Values estimated by a neural network for materials that may not exist (not simulated directly):

With ML-DFT-PBEsol, we obtain for the Cs2TiW3O12 (11-20) surface in R3m, No. 160 a surface energy of 0.70 J/m2.

With ML-DFT (r2SCAN), we obtain for the Sr2ErReO6 (110) surface in Fm-3m, No. 225 a surface energy of 1.29 J/m2.